compound	space group	method	result
HgAg2I3Br	Cm	ML-r2SCAN + spin-orbit coupling	conduction band spin splitting parameter α_c 0.2899 eV Å
Au4BaSb2	R-3m	ML-r²SCAN	SOC-corrected cohesive energy 3.51 eV/atom